Estimates, from a fitted model

Columns: ML-estimated refractive index n; ML-estimated band gap [eV]; ML-estimated bulk modulus [gigapascals]; ML-estimated room-temperature thermal conductivity [W/(m K)]
Cr0.04Lu6Mo0.96O12 is 2.10 2.9 156 2.31
AsH3 (arsenic trihydride) is 1.86 5.3 5.8 5.4
H4IN is 1.76 4.5 13.6 1.45
Zn0.7395Mg0.2465Te0.755Sb0.259 is 2.84 1.8 46.0 2.66
Al2Zn3Si3O12 is 1.77 6.3 179 3.86
BaSn0.06Ti0.94O3 is 2.39 3.2 124 3.21
(NH4)2GeCl6 (Fm-3m) is 1.66 4.7 14.6 1.10
YTeFeO6 is 2.05 2.3 151 5.6
Ti0.05Nb1.93Fe0.07P0.01Pb0.95O6 is 2.43 3.0 116 1.53
Sr0.05Ba0.95Cl2 is 1.70 7.7 32.1 1.36
Ca2.8Sr0.2Ga2Ge3O12 is 1.83 5.0 143 4.61
Fe1.96Co0.04SiO4 is 1.87 3.3 142 2.93
CdTeH2Se5 is 2.96 1.8 22.4 0.78
Cs2FeCl5 is 1.76 2.3 14.3 0.95
CrH2Se2 is 2.56 2.0 24.3 2.62
CuCl2O8 is 1.61 3.3 18.1 2.09
K1.9Na0.1HgH2Cl4O (Pbam) is 1.63 3.8 19.0 0.55
K2CuMoBr2O4 is 1.84 2.3 24.3 1.28
Y1.98Nd0.02O3 is 1.90 5.7 147 9.8
NaLiP2H2O7 is 1.51 7.5 36.1 1.24
SrAl0.12Ga3.88Se7 is 2.53 2.8 40.5 0.66
NaGaH2CO5 is 1.58 5.7 48.6 1.75
Ca3MoO5Br2 is 1.82 3.7 45.2 1.74
CoNiAg2Cl7 is 2.00 2.1 28.2 0.66